Estimates for ideal, clean interfaces

cubic C(100) deposited on monoclinic Al2O3(100) was studied in surrogate r2SCAN+rVV10, where its work of separation equals 1.23 J m-2.